Estimates from a network trained on simulations for real and hypothetical materials

At the ML-r2SCAN meta-GGA level, Ba3Si2SnP11 (space group P21/c) shows an electronic part of the relative permittivity (εel) of 8.8.
According to ML-HSE06 hybrid DFT, the (11-21) surface plane of Sr5Sb2As6 (space group P321) (from the bulk band edges) has an E_vac − E_VBM of 4.10 eV.
According to ML-r²SCAN+rVV10, non-crystalline Ge20As20Sb9Te51 (at.%) (remark: a learned potential made the glass) has a formation energy per atom of 0.07 eV/atom.
At the ML-HSE06 + spin-orbit coupling level, the ZnxCd1−xSe (x = 0.3125)/In0.1875Ga0.8125As0.25Sb0.75 heterojunction on a (001) InP substrate (remark: this method failed a lab check) shows a barrier height for holes going from the first layer to the second layer of -1.50 eV.
At the ML-RPBE level, the (010) surface plane of La5Bi4Se (space group Immm) shows an adsorption energy of atomic hydrogen at the GGA-RPBE level of 0.01 eV.
At the ML-r2SCAN meta-GGA level, SiO2/HfO2 (amorphous, oxide dipole layer with Dy/Tc = 75/25) (remark: a learned potential made the glass; this method failed a lab check; the HfO2 is largely crystalline) shows a ΔVth of -0.334 V.
At the ML-BEEF-vdW, on RPBE's structures level, the (1-12) surface of CrGe2 (space group P1) shows an energy of adsorption Ead of oxygen at the BEEF-vdW level of -0.35 eV.
According to ML-r2SCAN meta-GGA, the (001) surface of Hf24SnSi7O64 (space group P-42m) has a surface energy per unit area of 1.53 J/m².
At the ML-r2SCAN meta-GGA level, RaCa2Y2V2O12 (space group R-3) (remark: without LO-TO splitting) shows a highest phonon wavenumber at q = 0 (without LO–TO splitting) of 919 1/cm.
According to an ML model of the study of adsorption in HSE06 (starting from r²SCAN's structures), the (101) surface plane of LaNiAuSi2 (space group I-4m2) has a HSE06-calculated hydrogen adsorption energy ΔE_H of -0.49 eV.
At the ML-r2SCAN meta-GGA level, Mn2RhN (space group R-3m) (remark: without LO-TO splitting) shows a highest phonon wavenumber at q = 0 (without LO–TO splitting) of 557 1/cm.
According to an ML model of a dielectric-dependent hybrid + spin-orbit coupling, the LaAlxSc1−xO3 (x = 0.5)/SrHfxSn1−xO3 (x = 0.5) heterojunction on a (001) KTaO3 substrate (remark: this method failed a lab check) has a barrier height for electrons going from the first layer to the second layer of 0.01 eV.